According to ML-DFT-r2SCAN, LaGd3Mg2Pb4O12 in C2/m has a predicted lowest direct bandgap including spin-orbit interaction of 2.27 eV.
According to ML-DFT-r2SCAN, Ti₂OsNiPt₂Ga₂ in P4̄m2, tetragonal has a cohesive energy (E_coh) of 5.59 eV per atom.
According to ML-DFT-r2SCAN, Mn6V4CuMoRh2 in P42/n has an imaginary part of the dielectric constant due to interband transitions at 0.5 eV of 71.
According to ML-DFT-r2SCAN, GaCoRhSb in F4̄3m, cubic has a density of states at the Fermi energy of 0.254 per eV per atom.
At the ML-DFT-r2SCAN level, Cr₂Fe₆Co₃ in I4₁/a, tetragonal shows an average sound velocity of 3.85 km/s.
According to ML-r2SCAN+U, La2CoF8 in C2/m has an electron density-of-states effective mass of 26.3 m0.
At the ML-DFT-r2SCAN level, Rb₂PbZnS₄ in I4̄2m, tetragonal shows an effective mass of electrons in the (001) plane of 0.51 m0.
At the ML-r2SCAN+rVV10 with HSE06 band edges level, As on Se's site in HfP2Se6 in Fdd2 (in the growth that favours it most) (remark: further charges may be stable) shows a formation energy E_f of the defect with charge 0 for a Fermi level at the top of the valence band of 1.44 eV.
At the ML-DFT-r2SCAN level, La₂Li in Immm, orthorhombic shows a localized surface plasmon resonance quality factor −ε_1/ε_2 at 633 nm of 0.75.
According to ML-DFT-r2SCAN, VAl₃₅As₁₈P₁₈ in Pm, monoclinic has a highest lattice vibrational frequency of 481 cm-1.
At the ML-DFT-r2SCAN level, Mo2Cu8P in Immm shows a reflectance at a wavelength of 450 nm of 54.9 %.
At the ML-r2SCAN+U level, TaZn₂GaSn₂O₈ in R3̄, rhombohedral shows a vibrational free energy at 298 K of 24 meV/atom.
According to ML-DFT-r2SCAN, SrIrPdPb₂F₁₃ in Pmc2₁, orthorhombic has a net magnetic moment μ of 0.003 μ_B/atom.
At the ML-DFT-r2SCAN level, CaIrGa₂Al₂ in Pmma, orthorhombic shows a fraction of daylight transmitted by a 10-nm-thick film of 15.0 %.
At the ML-r2SCAN+rVV10 level, HfSnO₄ in P3₁21, trigonal shows an effective mass of electrons in the (001) plane of 0.48 m0.
According to ML-DFT-r2SCAN, Ba₂Pt₆AuC in R3̄m, rhombohedral has a Poisson's ratio σ of 0.380.